Q: What does ML-r²SCAN+rVV10 give for monoclinic La6AuSe5 (C2/m, No. 12)?
A: The predicted band gap is 0.00 eV.

Q: What does ML-r²SCANh give for tetragonal Cu2InGaSe4 (I-4, No. 82)?
A: The predicted band gap is 0.97 eV.

Task: estimate the ML-r²SCAN+rVV10 result for cubic LiRhZnGe (F-43m, No. 216).
Answer: predicted band gap 0.00 eV

Q: What does ML-r²SCAN+rVV10 give for Ba4Rh (Cmmm)?
A: The predicted band gap is 0.00 eV.

Task: estimate the ML-r²SCAN+rVV10 result for monoclinic Y2Mn2Te5 (Cm, No. 8).
Answer: predicted band gap 0.82 eV

Q: What does ML-vdW-DF3-opt2 give for rhombohedral Ir2CeCl2 (R-3m, No. 166)?
A: The predicted band gap is 0.00 eV.

Task: estimate the ML-r²SCAN+D4 result for orthorhombic Na16Hg5Te9 (Pca2_1, No. 29).
Answer: predicted band gap 1.07 eV

Q: What does ML-r2SCAN meta-GGA give for trigonal FrSc3Si2F18 (P-3m1, No. 164)?
A: The predicted band gap is 6.73 eV.

Q: What does ML-r²SCAN+rVV10 give for Bi2O2(Gd4O4) (C2/m)?
A: The predicted band gap is 0.00 eV.

Q: What does ML-r2SCAN meta-GGA give for VAlSe3S2 (Cc)?
A: The predicted band gap is 0.58 eV.

Q: What does ML-r2SCAN meta-GGA give for Sr2Pd6Sn3 (P-62m)?
A: The predicted band gap is 0.00 eV.

Task: estimate the ML-r²SCAN+rVV10 result for TaRhPt2 (Pmmn).
Answer: predicted band gap 0.00 eV